Estimates, from a fitted model

Moreover, WHf has an ML-estimated Debye characteristic temperature of 240 K.

Slide 4: cerium manganese telluride (CeMn₄Te) at a glance
ML-estimated Debye characteristic temperature: 248 K

Ba₁.₆Sr₀.₄HoLi₃O₆.₈₅ | ML-estimated Debye temperature Θ_D | 449 K

At room temperature, intermetallic DyIn₆Pd₆ has an ML-estimated Debye temperature θ_D of 145 K.